Task: estimate the ML-r2SCAN meta-GGA result for ReO3 in contact with H-terminated diamond(110).
Answer: interface energy -0.46 J/m²